This document contains no calculations or measurements, only machine-learned estimates of what each named method would give. Some random noise has been added.

Evaluating the relaxed work of adhesion for tugarinovite-type MoO2(-101) coated with Re(0001), with an amount of C equivalent to 0.38 ML at the boundary (remark: not checked against measurements) with ML-r2SCAN gives 1.54 J/m2.
The relaxed interfacial work of separation that ML-r2SCAN+rVV10 assigns to an overlayer of Ru(0001) on OsO2(110) (rutile structure) with 3.3 atoms of F per square nanometre at the buried interface (remark: this method has passed no lab check, and failed one on pairs that react) is about 1.4 J/m2.
According to ML-r2SCAN, the work of separation for a film of Ag(001) on ζ-Fe2N-type W2C(111) with 6.1e14 Cl atoms per square centimetre at the interface (remark: not checked against measurements) equals about 0.3 J/m2.
Density functional theory with ML-r2SCAN puts the relaxed adhesion energy (work per area to split the interface, minimized over which surface keeps the impurity) for the Ni(001)/Al2O3(11-20) (corundum structure) boundary decorated with F impurities at 9.8e14 cm⁻² (remark: not checked against measurements) at 1.7 J/m2.
ML-r2SCAN predicts the work of separation (relaxed separated slabs minus the joined interface, per unit area, with the impurity on its preferred side) for Pt(111) in contact with rutile-type TiO2(110) across an interface containing 0.58 ML of O (remark: not checked against measurements) to be 0.22 J/m².
Note on a film of Nb(110) on tetragonal zirconia-type HfO2(101) with Si at an areal density of 1.5 nm^-2 at the interface (remark: not checked against measurements): relaxed separation work (lower of the values for leaving the impurity on the film or on the substrate) with ML-r2SCAN is 1.4 J/m².
